Estimates from a network trained on simulations (not calculations)

When Ho2Mn4V6Fe5Mo (space group Immm) is calculated with ML-r²SCAN, quasi-harmonic to first order, the mean linear thermal expansion coefficient at 300 K from r2SCAN is 9.7 ×10⁻⁶ K⁻¹. When Ga2Ti2O7 (space group P2_1/c) is calculated with ML-r²SCAN, the orientation-averaged linear expansion coefficient α(300 K) is 2.5 ×10⁻⁶ K⁻¹. When LiY4Ni3 (space group I4/mmm) is calculated with ML-r²SCAN, the orientation-averaged linear expansion coefficient α(300 K) is 13.4 ×10⁻⁶ K⁻¹. When C6H9KO8 (space group P21) is calculated with ML-r²SCAN, the orientation-averaged linear expansion coefficient α(300 K) is 21.5 ×10⁻⁶ K⁻¹. When Mg5As4P6 (space group P6_3/mmc) is calculated with ML-r²SCAN, quasi-harmonic to first order, the mean linear thermal expansion coefficient at 300 K from r2SCAN is 11.3 ×10⁻⁶ K⁻¹. When Ca6Ge2SiO12 (space group P-1) is calculated with ML-r²SCAN, quasi-harmonic to first order, the mean linear thermal expansion coefficient at 300 K from r2SCAN is 10.2 ×10⁻⁶ K⁻¹. When GaInSb2 (space group P-4m2) is calculated with ML-r²SCAN+rVV10, the orientation-averaged linear expansion coefficient α(300 K) is 6.1 ×10⁻⁶ K⁻¹. When Sc3Be3Al12B3Pt (space group P6/mmm) is calculated with ML-r²SCAN, quasi-harmonic to first order, the mean linear thermal expansion coefficient at 300 K from r2SCAN is 10.5 ×10⁻⁶ K⁻¹. We ran ML-r²SCAN on SrC2O2N2 (space group R3c) and found that its orientation-averaged linear expansion coefficient α(300 K) is 14.8 ×10⁻⁶ K⁻¹. When Np7Fe3N8 (space group P-6m2) is calculated with ML-r²SCAN, the orientation-averaged linear expansion coefficient α(300 K) is 8.5 ×10⁻⁶ K⁻¹. When HgCd3Te4 (space group P-43m) is calculated with ML-r²SCAN+rVV10, the orientation-averaged linear expansion coefficient α(300 K) is 4.4 ×10⁻⁶ K⁻¹. When RhAs2 (space group P2_1/c) is calculated with ML-r²SCAN, quasi-harmonic to first order, the mean linear thermal expansion coefficient at 300 K from r2SCAN is 7.1 ×10⁻⁶ K⁻¹. When PdPtSb (space group Pnma) is calculated with ML-r²SCAN, quasi-harmonic to first order, the mean linear thermal expansion coefficient at 300 K from r2SCAN is 14.0 ×10⁻⁶ K⁻¹. We ran ML-r²SCAN+rVV10 on CsAsS3 (space group C2/m) and found that its orientation-averaged linear expansion coefficient α(300 K) is 33.7 ×10⁻⁶ K⁻¹. When ZrTiSe (space group Pmmn) is calculated with ML-r²SCAN, quasi-harmonic to first order, the mean linear thermal expansion coefficient at 300 K from r2SCAN is 9.5 ×10⁻⁶ K⁻¹. When YSi2 (space group I4_1/amd) is calculated with ML-r²SCAN, the orientation-averaged linear expansion coefficient α(300 K) is 16.8 ×10⁻⁶ K⁻¹. We ran ML-r²SCAN, quasi-harmonic to first order on Dy3Ni3Sb4 (space group I-43d) and found that its mean linear thermal expansion coefficient at 300 K from r2SCAN is 13.1 ×10⁻⁶ K⁻¹. When Laves phase Mg2Cu3Si is calculated with ML-r²SCAN, quasi-harmonic to first order, the mean linear thermal expansion coefficient at 300 K from r2SCAN is 15.6 ×10⁻⁶ K⁻¹. When zinc-blende BeO is calculated with ML-r²SCAN, quasi-harmonic to first order, the mean linear thermal expansion coefficient at 300 K from r2SCAN is 4.8 ×10⁻⁶ K⁻¹. When Be4InGaAg2Se8 (space group C2) is calculated with ML-r²SCAN+rVV10, the orientation-averaged linear expansion coefficient α(300 K) is 7.5 ×10⁻⁶ K⁻¹. When Ga2OSe2 (space group R-3m) is calculated with ML-r²SCAN, quasi-harmonic to first order, the mean linear thermal expansion coefficient at 300 K from r2SCAN is 11.6 ×10⁻⁶ K⁻¹. When Np6Ge4SiTe (space group Cmcm) is calculated with ML-r²SCAN, quasi-harmonic to first order, the mean linear thermal expansion coefficient at 300 K from r2SCAN is 12.3 ×10⁻⁶ K⁻¹. When TiC (space group Fm-3m) is calculated with ML-r²SCAN, quasi-harmonic to first order, the mean linear thermal expansion coefficient at 300 K from r2SCAN is 6.0 ×10⁻⁶ K⁻¹. We ran ML-r²SCAN, quasi-harmonic to first order on Mn2RhBe (space group P4/nmm) and found that its mean linear thermal expansion coefficient at 300 K from r2SCAN is 11.2 ×10⁻⁶ K⁻¹.